{"formula": "Ag3Cr(001)", "sg": "Pmmn, no. 59", "xc": "ML-r²SCAN", "work function [eV]": 4.28}